Machine-learning estimates, not calculations

{"formula": "monoclinic HfO₂", "sg": "P2₁/c", "case": "Kᵢ-Oᵢ complex", "xc": "ML-predicted HSE06", "binding energy (positive = bound) for neutral pair from neutral constituents [eV]": 3.34}